Crystal & Theory & Remark & Electron injection barrier [eV] \\
\hline
cubic Mo3Ge(111) on rhombohedral CaPdF6(01-12) & ML-r2SCAN+rVV10 with HSE06 band edges & this method failed a lab check & 0.89 \\
cubic silver(100) on orthorhombic V2MoO8(010) & ML-r2SCAN+rVV10 with HSE06 band edges & this method failed a lab check & -0.06 \\
rhombohedral PtCoO2(0001) on cubic ceria(111) & ML-r2SCAN+rVV10 with HSE06 band edges & this method failed a lab check & 0.93 \\
cubic platinum(110) on orthorhombic Bi2TeO6(110) & ML-r2SCAN+rVV10 with HSE06 band edges & this method failed a lab check & 0.61 \\
tetragonal tantalum phosphide (001) on cubic bismuth silicon oxide (110) & ML-r2SCAN+rVV10 with HSE06 band edges & this method failed a lab check & 1.32 \\
tetragonal dimolybdenum boride (001) on trigonal silica(10-10) & ML-r2SCAN+rVV10 with HSE06 band edges & this method failed a lab check & 3.07 \\
Fm-3m Cu(100) on Fm-3m SrF2(111), fit 3 & ML-r2SCAN+rVV10 with HSE06 band edges & this method failed a lab check & 3.22 \\
hexagonal dihafnium sulfide (0001) on cubic potassium telluride (110), coincidence cell 2 & ML-r2SCAN+rVV10 with HSE06 band edges & this method failed a lab check & 0.18 \\
cubic TmAu(110) on cubic yttrium nitride (100) & ML-r2SCAN+rVV10 with HSE06 band edges & this method failed a lab check; 4f levels left out & -0.34 \\
rhombohedral LiPb(10-11) on tetragonal strontium orthotitanate (001) & ML-r2SCAN+rVV10 with HSE06 band edges & this method failed a lab check & 0.13 \\
cubic silver(111) on tetragonal barium hydride iodide (001) & ML-r2SCAN+rVV10 with HSE06 band edges & this method failed a lab check & 1.25 \\
P6/mmm ZrB2(10-11) on R-3m CuAlO2(01-12) & ML-r2SCAN+rVV10 with HSE06 band edges & this method failed a lab check & 1.47 \\